Estimates, from a fitted model

Columns: ML-estimated melting point [K]; ML-estimated coefficient of thermal conductivity [W/(m K)]; ML-estimated highest optical mode frequency [cm-1]; ML-estimated Youngs modulus [GPa]
Cd-Pb compound CdPb$_{2}$: 490, 27.2, 87.4, 25.2
Se1 Si3: 1200, 11.9, 537, 67
nickel indium bismuth sulfide (NiInBi$_{4}$S$_{8}$): 1100, 0.70, 315, 57
rubidium scandium bromide (Rb$_{3}$ScBr$_{6}$): 950, 0.66, 234, 18.3
KRb4DySe4 (potassium rubidium dysprosium selenide): 1200, 0.77, 180, 22.7
Ti0.93Mn2.07: 1600, 10.9, 349, 215
LiGeNO: 1600, 14.5, 859, 155
B1 Cl1 O1: 380, 5.2, 1597, 19.6